# ML estimates (not first-principles results)

[ML-r2SCAN+U] TiSn₂O₆ (P-31m, #162) (remark: without LO-TO splitting): top zone-centre optical mode = 721 1/cm